## L-Mg2NF(001)/hexagonal Ti(0001)
ML-r²SCAN+rVV10 results
remark: this method failed a lab check
W_sep: 2.22 J/m^2

## trigonal MgCl2(0001)/tetragonal PtS(110)
ML-r²SCAN+rVV10 results
remark: this method failed a lab check
W_sep: 0.22 J/m^2

## orthorhombic Ag3Sn(100)/marcasite-type NiSb2(010)
ML-r²SCAN+rVV10 results
remark: this method failed a lab check
W_sep: 1.21 J/m^2

## A15 W(110)/cubic BaZrO3(100), lattice match 2
ML-r²SCAN+rVV10 results
remark: this method failed a lab check
W_sep: 2.38 J/m^2

## I4/mmm Gd2BiO2(001) on I-42d CuInS2(110)
ML-r²SCAN+rVV10 results
remark: this method failed a lab check
W_sep: 2.31 J/m^2

## tetragonal Zn3P2(100)/cubic SrO(100)
ML-r²SCAN+rVV10 results
remark: this method failed a lab check
W_sep: 0.78 J/m^2

## rhombohedral MgTiO3(0001)/cubic LaMg2(100)
ML-r²SCAN+rVV10 results
remark: this method failed a lab check
W_sep: 2.02 J/m^2

## Fm-3m LuS(100) on I4/mmm SrGa4(101)
ML-r²SCAN+rVV10 results
remark: this method failed a lab check
W_sep: 1.33 J/m^2

## cubic YH2(111)/orthorhombic Bi2MoO6(100)
ML-r²SCAN+rVV10 results
remark: this method failed a lab check
W_sep: 2.14 J/m^2

## bct In(110)/orthorhombic YSi(010)
ML-r²SCAN+rVV10 results
remark: this method failed a lab check
W_sep: 1.63 J/m^2

## P213 CoSi(100) on I4122 CdAs2(100)
ML-r²SCAN+rVV10 results
remark: this method failed a lab check
W_sep: 1.50 J/m^2

## trigonal TiSe2(0001)/wurtzite-stannite Cu2CdSiS4(010)
ML-r²SCAN+rVV10 results
remark: this method failed a lab check
W_sep: 0.32 J/m^2

## trigonal SrMg2As2(10-11)/TiO2(100) (P42/mnm)
ML-r²SCAN+rVV10 results
remark: this method failed a lab check
W_sep: 0.66 J/m^2

## face-centered cubic Au(110)/tetragonal CdSiAs2(110)
ML-r²SCAN+rVV10 results
remark: this method failed a lab check
W_sep: 1.50 J/m^2

## hexagonal Mg(0001)/rhombohedral PtTe(0001), lattice match 2
ML-r²SCAN+rVV10 results
remark: this method failed a lab check
W_sep: 0.91 J/m^2

## hexagonal Sc5Ge3(0001)/monoclinic BiSe2(10-1)
ML-r²SCAN+rVV10 results
remark: this method failed a lab check
W_sep: 3.06 J/m^2

## hexagonal CdSe(10-10)/cubic SrSnO3(100)
ML-r²SCAN+rVV10 results
remark: this method failed a lab check
W_sep: 0.84 J/m^2

## Fm-3m Xe(111) on I-42m Cu2ZnGeSe4(101)
ML-r²SCAN+rVV10 results
remark: this method failed a lab check
W_sep: 0.15 J/m^2

## cubic HgF2(111)/wurtzite-derived Zn2PN3(100)
ML-r²SCAN+rVV10 results
remark: this method failed a lab check
W_sep: 1.50 J/m^2

## antifluorite Na2Te(110)/hexagonal MoTe2(0001), lattice match 2
ML-r²SCAN+rVV10 results
remark: this method failed a lab check
W_sep: 0.25 J/m^2

## cubic V3Sn(100)/hexagonal Ru7B3(10-10)
ML-r²SCAN+rVV10 results
remark: this method failed a lab check
W_sep: 5.30 J/m^2

## tetragonal PbTiO3(210)/rhombohedral Bi4Te3(10-11)
ML-r²SCAN+rVV10 results
remark: this method failed a lab check
W_sep: 0.68 J/m^2

## tetragonal SnO2(100)/rhombohedral TlBiS2(10-14)
ML-r²SCAN+rVV10 results
remark: this method failed a lab check
W_sep: 0.68 J/m^2

## hexagonal WSe2(0001)/orthorhombic VB(010)
ML-r²SCAN+rVV10 results
remark: this method failed a lab check
W_sep: 1.52 J/m^2